Machine-learning estimates, not calculations

Task: estimate the ML-predicted r2SCAN+rVV10 result for orthorhombic HfSi(001) deposited on hexagonal YGa2(0001).
Answer: work of separation 2.16 J m-2

Q: What does ML-predicted r2SCAN+rVV10 give for Fm-3m RbCl(100) on F-43m GaN(110)?
A: The work of separation is 0.6 J m-2.

Q: What does ML-predicted r2SCAN+rVV10 give for La(001) on HfO2(110) (polar orthorhombic hafnia structure) (remark: this method failed a lab check: a work of adhesion's change between two substrates)?
A: The work of separation is 1.85 J m-2.

Task: estimate the ML-predicted r2SCAN+rVV10 result for the La(111)/LaOBr(001) interface (remark: this method failed a lab check: a work of adhesion's change between two substrates).
Answer: work of separation 0.59 J m-2